Estimates, from a fitted model

ML-estimated lattice constant c [Å]:
CeAl4Si1.7Ge0.3Ir (P4/mmm, No. 123), 9.35
R-3c TmAl7Sb3, 15.85
Ca3In1.7Co0.3O6 (R-3c, No. 167), 17.04
I4/mmm CsAgMnSe2, 13.17
6H-Ba3Ir2LuO9, 14.11
Ti0.9Al0.1 (P63/mmc, No. 194), 4.383
Cu3S2 (P-421m, No. 113), 7.35
P63mc Mg0.9Ni0.1O, 10.19
Rb2LiFe3F12 (R-3m, No. 166), 15.28
I4/m Ba2GaNbO6, 7.24
La0.47Nd0.03Sr0.475Ca0.025FeO3 (R-3c, No. 167), 13.72
Sr3CoTa2O9 (P-3m1, No. 164), 7.31
Au3Ga (P63/mmc, No. 194), 7.07
Fe2PdO4 (I-42d, No. 122), 8.86
CsSr2CaPb2O7 (P4/mmm, No. 123), 12.44
Mo0.6636W0.2844Al0.954Si1.098 (P6222, No. 180), 8.61
YbMgY4 (P-6m2, No. 187), 8.00
P63mc SrHBrO, 11.13
KFe1.96Co0.04As2 (I4/mmm, No. 139), 14.58
Na4Nb11Al2O20F (I4/mmm, No. 139), 11.28
SmAlSn (I41md, No. 109), 13.69
Sr2MgSO6 (I4/m, No. 87), 7.39
Sr6GdScTl6O18 (R-3, No. 148), 12.45
Cs3CrClO4 (P4/nmm, No. 129), 8.83